Within ML-r²SCAN, BiRhS (P213) is found to have a static k value of 31.8. Zr3Li2Mg7 (R-3m) was studied in ML-r²SCAN, where its estimated Eg equals 0.00 eV. SnGeSe (Pca21) was studied in ML-r²SCAN, where its effective mass of electrons equals 0.260 m_0. Interstitial Mn in Sn2O3 (R-3) was studied in an ML model of the study of a defect (r²SCAN+rVV10, against HSE06's band edges) (remark: further charges may be stable), where its defect formation energy E_f (EF at midgap, most favorable chemical potentials) equals 2.46 eV. The (10-2) surface of LaY9Si8 (P21) was studied in ML-r²SCAN, where its r2SCAN-calculated hydrogen adsorption energy ΔE_H equals -1.00 eV. CsNi4Ge3 (P4/mmm) was studied in ML-r²SCAN+rVV10, where its formation energy per atom equals -0.17 eV/atom. MoCoZn2 (Cmcm) was studied in ML-r²SCAN, where its formation energy per atom equals 0.09 eV/atom. The (100) surface of AgCrZrS4 (P2) (from the bulk band edges) was studied in ML-r²SCAN, where its ionization potential equals 5.34 eV. TiN(001) on NaTaO3(120) (orthorhombic perovskite structure) was studied in ML-r²SCAN+rVV10 with HSE06 band edges, where its Schottky barrier height for electrons equals -0.27 eV. Nd(HCO2)3 (R3m) was studied in ML-r²SCAN, where its formation energy per atom equals -1.55 eV/atom. GaAs0.75P0.25/GaAs on In0.4375Ga0.5625P(001) was studied in ML-HSE06 + spin-orbit coupling (remark: this method failed a lab check), where its conduction band lineup (second layer measured from the first layer) equals -0.14 eV. Within ML-r²SCAN, Pr3Al2Si3 (R-3m) is found to have a bulk resistivity at room temperature of 36.7 μΩ cm. Ba30Sr7Fe2O35 (P1) was studied in ML-r²SCAN, where its shear modulus equals 32.6 GPa. Within ML-r²SCAN+rVV10, FrRb3Mn6In16Ni18 (Fdd2) is found to have a bulk modulus of 44.3 GPa. Within ML-HSE, C6H9NO5S (P21) is found to have an estimated Eg of 5.51 eV. Within ML-r²SCAN+rVV10 with HSE06 band edges, a Re(0001) contact to 1L InSe (remark: this method failed a lab check) is found to have a Schottky barrier height for electrons of 0.68 eV. amorphous SiO2/HfO2 with an oxide layer of 50% La and 50% Al was studied in ML-r²SCAN (remark: a learned potential made the glass; this method failed a lab check; the HfO2 is largely crystalline), where its ΔVth equals -0.354 V. Sc2GeSe2 (P4/nmm) was studied in ML-r²SCAN, where its estimated Eg equals 0.00 eV. the AuCu3/ZnTe(001) metal-semiconductor junction was studied in ML-r²SCAN, where its specific interface energy γi equals 0.96 J m⁻². The Be–Rh antisite pair in BeRhPd6 (R-3) (charge: 0) was studied in ML-r²SCAN, where its swap energy ΔE_swap for two nearby atoms equals 0.11 eV. RaAs2F12 (P1) was studied in ML-HSE, where its estimated Eg equals 8.05 eV. The (122) surface of Y2Si2HgW3O17 (Amm2) (from the bulk band edges) was studied in ML-r²SCAN, where its ionization potential equals 7.83 eV. ZnGa2Fe3CoPd4 (P21/m) was studied in ML-r²SCAN, where its formation energy per atom equals -0.29 eV/atom. melt-quenched amorphous cobalt-tantalum-phosphorus (75 at.% Co, 18 at.% Ta and 7 at.% P) was studied in ML-r²SCAN (remark: a learned potential made the glass), where its formation energy per atom (E_form) equals -0.03 eV/atom.